Machine-learning estimates for real and hypothetical materials (not simulated directly)

Task: estimate the ML-r²SCAN+rVV10 result for AlBiBa2S5 (space group #36).
Answer: bulk over shear modulus 2.05

Q: What does ML-DFT-r2SCAN give for La17Ge28BiIr7Pt15 (space group #5)?
A: The bulk over shear modulus is 2.35.